Estimates, from a fitted model

compound | ML-estimated mean atomic volume [Å³]
RbCsCl$_{3}$: 36.7
GaBiSeCl4 (I-4): 28.9
LiInYb (#189): 25.4
SrAl2Si3O10: 12.48
Ce$_{3}$Cl$_{2}$N$_{4}$: 17.02
NaZr6BN: 18.93
Ti$_{3}$KGe$_{2}$P$_{6}$O$_{25}$: 13.41
Pr$_{8}$C$_{7}$Cl$_{7}$: 21.3
Ag25Bi3S18: 20.5
CuH9C4SBr: 10.88
YMnC$_{5}$Cl$_{2}$O$_{5}$: 18.31
Li3LaSi2O7: 11.30
Cu$_{3}$Ca$_{3}$Te$_{2}$O$_{12}$: 12.22
Nd$_{2}$Ni$_{0.94}$Fe$_{0.06}$B$_{10}$: 10.07
BiAsSe$_{4}$: 26.5
Ca$_{0.85}$Yb$_{0.15}$: 43.8
Mn$_{3}$S$_{4}$ (#220): 18.42
ZrMnGe: 16.56
ZrTe2I2: 35.3
Na5SnN3: 15.45
Na2V2CoO7: 13.25
RbH$_{3}$Ge$_{7}$N$_{2}$O$_{6}$: 15.95
Zn$_{3}$AsI$_{3}$: 30.9
Sn$_{3}$ZnLi$_{2}$Cs$_{6}$Br$_{22}$: 34.5